TiTl2V3Hg16P4Ru (Cmcm); ML-r²SCAN+rVV10; size of the spin polarisation at Fermi level: 1 %